## largely disordered titanium trialuminide gate on hafnium oxide, with 2 O/nm² at the interface
ML-r²SCAN results
remark: a learned potential made the glass; this method failed a lab check
effective work function (EWF): 3.63 eV

## Nb₃Ir gate on hafnium oxide, with 2 O/nm² at the interface
ML-r²SCAN results
remark: a learned potential made the glass; this method failed a lab check
effective work function (EWF): 3.95 eV

## Si₃Pd gate on zirconia
ML-r²SCAN results
remark: a learned potential made the glass; this method failed a lab check
effective work function (EWF): 3.85 eV

## crystalline Ta₃ZrC₄ gate on alumina
ML-r²SCAN results
remark: a learned potential made the glass; this method failed a lab check
effective work function (EWF): 3.80 eV